## NiMgTeO6 [P312], temp. 300 K
ML-r2SCAN+U results
heat-capacity-weighted relative anharmonic linewidth (% of phonon frequency): 0.88

## BaCa3Mg7Te11 [Ama2], at 300 K
ML-r2SCAN+rVV10 results
lattice component of thermal diffusivity: 0.86 mm²/s